Machine-learning estimates, not calculations

When Hf on the Mo site adjacent to a Mo antisite on the S site in 2H-MoS2 [No. 194] is calculated with ML-estimated HSE06 hybrid DFT (remark: shallow levels aren't counted), the charge-state transition level (+/0) referenced to the VBM is 0.01 eV.

When Sr migration by the vacancy mechanism in Mo [Im-3m] (bcc, on Mo's site, paired with a vacancy of Mo) is calculated with surrogate r2SCAN meta-GGA, the migration barrier is 1.76 eV.